Rough figures, taken from calculations and perturbed at random

## monoclinic hafnia (P2₁/c), pair made of interstitial N and a S-on-O substitution
approximate hybrid DFT (HSE06) results
remark: S_O–N_i(-1) can rearrange into a lower defect; S_O–N_i(-3) may not be converged; S_O–N_i can rearrange into a lower defect; a level of S_O–N_i may be missing
transition level (-1/-3) above Ev: 3.05 eV

## HfZrO4 (Pc), F on O's site next to interstitial O, an ordered alloy
approximate hybrid DFT (HSE06) results
remark: F_O–O_i(-1) has rearranged away from the named sites
association energy (positive if bound) for (F_O-Oᵢ)⁻¹ formed from F_O⁺¹ + Oᵢ⁻²: 0.87 eV

## alpha-aluminum oxide, pair made of interstitial Cu and a C-on-O substitution
approximate hybrid DFT (HSE06) results
remark: a level of C_O–Cu_i may be missing
association energy (positive if bound) for (C_O-Cuᵢ)⁰ formed from C_O⁻¹ + Cuᵢ⁺¹: 2.16 eV

## aluminum nitride (AlN), Pd interstitial migration, q=0
approximate hybrid DFT (HSE06) results
migration energy in the (0 0 1) plane: 1.34 eV

## beta-gallium(III) oxide (C2/m), pair made of a Hf-on-Ga substitution and a Hf-on-Ga substitution
approximate hybrid DFT (HSE06) results
association energy (positive if bound) for neutral defects: -0.03 eV